compound	space group	functional	result
Ge2 Pd3 Sc1	C2/m	ML-DFT (r2SCAN)	root mean square (RMS) electron velocity on the Fermi surface 3.23 ×10⁵ m/s
Bi3 Pd1	Pnma	ML-DFT (r2SCAN)	longitudinal acoustic velocity 2.39 km s⁻¹
Ca2 Se4 Si1	P2_1/m	ML-r2SCAN+rVV10	elastic stiffness constant C33 67 GPa
Bi1 Ge1 Na1 S3	P2_1/m	ML-r2SCAN+rVV10	effective electron mass in the c direction 1.67 m0
Ba1 Cs1 F1 S1	P4/nmm	ML-r2SCAN shifted to the HSE06 gap	index of refraction at 589 nm 1.89
Ag1 B1 Be1 Cd1 S4	I-4	ML-DFT (r2SCAN)	k²_max (thickness-shear mode) 2.5 %
Sc3CoRu2	Cmmm	ML-DFT (r2SCAN)	smallest intraband plasma frequency 4.23 eV
Hf4 Mg1 Y5	P4/mmm	ML-DFT (r2SCAN)	imaginary dielectric function ε2 (interband only) at 0.5 eV 62